Estimates, from a fitted model

Columns: ML-estimated electronic dielectric constant; ML-estimated fusion temperature [K]; ML-estimated band gap [electron volts]
Ru1 Sb3 23.7 1266 0.17
Li1 Sb1 Se4 Zr1 10.0 1113 1.03
Ba1 Ga1 O4 Pr1 3.96 1864 4.74
Ag1 Au1 Ga3 Li3 S8 5.1 1087 2.63
In0.37Al0.63N 4.81 2141 3.35
Cl6 Cr1 Rb3 2.70 915 2.63
TlH 8.1 379 2.05
Fe0.61In0.39N 10.7 1541 0.70